ML estimates for possibly hypothetical materials (not first-principles results):

compound	symmetry	system	method	remark	result
monoclinic ordered CaSe0.2S0.8	C2/m	point defect F_{S}	ML-r2SCAN with HSE06 band edges	further charges may be stable	(0/+1) thermodynamic transition level above the valence band edge 3.2 eV
amorphous SiO2/HfO2 stack with a layer of yttrium oxide	-	-	ML-r²SCAN	a learned potential made the glass; this method failed a lab check; the HfO2 is largely crystalline	ΔV_T -0.39 V
Cs2TcO3F3	P63mc	-	ML-r²SCAN	-	electronic dielectric constant 2.6
Th2ZrBi3	P-3m1	neutral Bi vacancy, Bi-rich	ML-r²SCAN	-	formation energy E_f 2.9 eV
junction between In0.125Al0.3125Ga0.5625P and In0.125Al0.125Ga0.75P on a (001) In0.0625Al0.8125Ga0.125As0.9375Sb0.0625 substrate	-	-	ML-HSE06 + SOC	this method failed a lab check	CBO (In0.125Al0.125Ga0.75P − In0.125Al0.3125Ga0.5625P) 0.1 eV
Nb in Ir at 900 K	-	-	ML-r²SCAN	-	segregation free energy at grain boundaries (ΔF_seg) -0.3 eV
Sr5Sn2P6	Pbam	Sr and Sn on each other's sites, charge: 0	ML-r²SCAN	-	close anti-site pair energy 2.7 eV
Cc Cu2GeSe3(010)/Cmcm Gd3NbO7(100) heterojunction	-	-	ML-r2SCAN+rVV10 with HSE06 band edges	4f levels left out	VBO (Cu2GeSe3 − Gd3NbO7) 2.9 eV
tetragonal InHgTe2	I-42d	(1 0 2) slab	ML-r2SCAN+rVV10	-	work function Φ 4.5 eV
hexagonal HfSnC6	P63mc	-	ML-r²SCAN	without LO-TO splitting	highest optical phonon frequency at Γ 2073 cm^-1
trigonal cesium tetratitanate (Cs2Ti4O9)	P-3c1	-	ML-GGA-PBEsol	-	shear modulus of elasticity 27 GPa
tetragonal Ba4P2Se	I-42d	(3 2 1) slab	ML-r2SCAN+rVV10	-	γ_surf 0.7 J m⁻²
BaLi2AlTlS4	P4mm	(110) surface, from the bulk band edges	ML-r2SCAN+rVV10	-	ionization potential 4.8 eV
tetragonal ordered Ba0.5Ca0.5F2	I41/amd	absolute temperature 300 K	ML-r²SCAN	-	isotope-pure lattice thermal conductivity (LTC) 3.0 W/(m·K)
orthorhombic K2Zn3S4	Ibam	-	ML-r²SCAN	-	hole effective mass 1.5 m_e
HfO2 covered by largely disordered RuTl	-	-	ML-r²SCAN	a learned potential made the glass	unrelaxed work of adhesion 0.6 J m⁻²
melt-quenched amorphous Fe0.45Ni0.23Bi0.22P0.1	-	-	ML-r²SCAN	a learned potential made the glass	density 8.9 g/cc
film of NInO3 on ML MoTe2	-	-	ML-r2SCAN with hybrid band edges	a learned potential made the glass; this method failed a lab check	conduction band discontinuity (barrier for electrons) -0.3 eV
glassy Si0.46Sn0.27Ga0.27O1.865	-	-	ML-r²SCAN	a learned potential made the glass	static dielectric constant 8
P-4m2 CdZnTe2(100) [zincblende (110)]/I41/a BaAu2O4(112) heterojunction	-	-	ML-r2SCAN+rVV10 with HSE06 band edges	-	VBO (CdZnTe2 − BaAu2O4) 1.3 eV
Ga2AsP(001)/NbGe2 interface	-	-	ML-r2SCAN with HSE06 band edges	this method failed a lab check	Schottky barrier to the conduction band 1.1 eV
Al2O3 covered by crystalline W3Ta	-	-	ML-r²SCAN	a learned potential made the glass	unrelaxed work of adhesion 2.8 J m⁻²
Pm-3m LaMg(110)/P-3c1 Mg4Ta2O9(0001) interface	-	-	ML-r2SCAN+rVV10 with HSE06 band edges	this method failed a lab check	Schottky barrier to the conduction band 0.8 eV
monoclinic (NH4)2HSbO4	P21/c	-	ML-HSE	-	estimated electronic band gap 5.2 eV
K3Pr2Ag3Te3S3	R-3	-	ML-r²SCAN	-	optical dielectric constant calculated with r2SCAN 6.4
Si(100)/Pd3P interface	-	-	ML-r2SCAN with HSE06 band edges	this method failed a lab check	Schottky barrier to the conduction band 0.6 eV
AlAs0.375P0.625/Hg0.375Mg0.625S on GaAs(001)	-	-	ML-HSE06 + SOC	this method failed a lab check	VBO (AlAs0.375P0.625 − Hg0.375Mg0.625S) 0.9 eV
monoclinic LaCuMgS3	P21/m	temperature: 300	ML-r²SCAN	-	isotopically pure average lattice thermal conductivity at 300 K (r2SCAN, BTE) 2.2 W/(m·K)
Ca-doped Cu at 800 K	-	-	ML-r²SCAN	-	segregation free energy at grain boundaries (ΔF_seg) -1.3 eV
cubic ordered AlAs0.75P0.25	P-43m	neutral point defect V_{Al}, Al-rich conditions	ML-r2SCAN+rVV10	-	formation energy E_f 5.0 eV
GaN(000-1)/LaSi2 interface	-	-	ML-r²SCAN	-	specific interfacial energy 0.5 J m⁻²
monoclinic C10H28Cl4N4O4	C2	-	ML-HSE	-	estimated electronic band gap 6.7 eV